Surrogate-model predictions

At the ML-r²SCAN+rVV10 level, F-43m boron nitride (110) deposited on Fm-3m lead telluride (110) shows a work of interfacial separation of 0.45 J m-2. According to ML-r²SCAN+rVV10, P4/mmm MnPt(001) on P31c Ge3N4(10-10) (remark: this method failed a lab check: work of separation) has a work of interfacial separation of 3.01 J m-2. At the ML-r²SCAN+rVV10 level, R-3m KDyS2 (10-14) deposited on Ibam silicon diselenide (010) shows a work of interfacial separation of 0.27 J m-2. According to ML-r²SCAN+rVV10, P6/mmm HfB2(0001) on F-43m GaAs(111)B (remark: this method failed a lab check: work of separation) has a work of interfacial separation of 3.66 J m-2. According to ML-r²SCAN+rVV10, palladium (111) on a molybdenum disilicide (001) substrate (remark: this method has passed no lab check, and failed one on pairs that react) has a work of separation (WoS) of 4.87 J m-2. According to ML-r²SCAN+rVV10, R-3m B13C2 (01-12) deposited on I-42d copper gallium sulfide (110) (remark: this method failed a lab check: work of separation) has a work of interfacial separation of 2.22 J m-2. According to ML-r²SCAN+rVV10, I-42d magnesium silicon arsenide (100) deposited on F-43m silicon carbide (111)B has a work of interfacial separation of 2.35 J m-2. At the ML-r²SCAN+rVV10 level, Fm-3m silver (111) deposited on R-3 CaPdF6 (11-20) (remark: this method failed a lab check: work of separation) shows a work of interfacial separation of 1.21 J m-2.